Estimated by a model fitted to DFT

When a germanium dopant on a gallium site complexed with a tungsten dopant on a gallium site (GeGa–WGa) in beta-gallium sesquioxide is calculated with ML-hybrid DFT (HSE06), the E_bind for Ge_{Ga}[+1] + W_{Ga}[+1] ⇌ (Ge_{Ga}–W_{Ga})[+2] (positive if bound) is -0.37 eV.
When a tantalum dopant on a zirconium site complexed with an interstitial cobalt atom (Ta_{Zr}–Coᵢ) in monoclinic zirconium(IV) oxide is calculated with surrogate hybrid DFT (HSE06), the E_bind for Ta_{Zr}[+1] + Coᵢ[+1] ⇌ (Ta_{Zr}–Coᵢ)[+2] (positive if bound) is -0.1 eV.
We ran surrogate hybrid DFT (HSE06) on Mg on In's site next to interstitial Mn in bixbyite In2O3 [Ia-3] and found that its E_bind for Mg_{In}[-1] + Mnᵢ[+2] ⇌ (Mg_{In}–Mnᵢ)[+1] (positive if bound) is 1.42 eV.
When Ge on Ga's site next to P on Zn's site in InGaZnO4 [P2/m] (an ordered alloy) is calculated with ML-estimated hybrid DFT (HSE06), the E_bind for neutral defects (positive if bound) is -0.24 eV.